ML-r2SCAN+U predicts that CoBa2O4 (space group P21/c) has a CBM effective mass of 24.4 mₑ.
ML-r2SCAN+rVV10 predicts that InAgK2Cl6 (space group P21/c) has a CBM effective mass of 0.47 mₑ.
ML-r2SCAN+rVV10 gives UPbRb2S4 (space group P2/m) a CBM effective mass of 6.3 mₑ.
ML-r2SCAN+rVV10 predicts that TlLi3Br4 (space group Pmn21) has a CBM effective mass of 0.90 mₑ.